Machine-learning estimates, not calculations

ML-r²SCAN+rVV10 gives cubic YP(100) with a cubic LaRu$_2$(111) overlayer a work of separation of 1.6 J/m².
ML-r²SCAN+rVV10 predicts that Pnnm CuSe2(101) on P63/mmc Mo2GaC(10-10) has a work of separation of 1.5 J/m².
ML-r²SCAN+rVV10 predicts that cubic GaSb(110) with a pyrite-type RuSe$_2$(100) overlayer has a work of separation of 1 J/m².
ML-r²SCAN+rVV10 gives cubic YZn(110) with a hexagonal Mo$_2$GaC(10$\bar{1}$2) overlayer a work of separation of 3.1 J/m².